Rough figures, taken from calculations and perturbed at random

{"compound": "α-Al2O3", "system": "vacancy of Al next to interstitial H", "method": "approximate HSE06", "remark": "the host may rearrange around v_Al–H_i(+2); the host may rearrange around v_Al(+1); v_Al can rearrange into a lower defect", "binding energy for v_Al(+1) + H_i(+1) → v_Al–H_i(+2) [eV]": 0.75}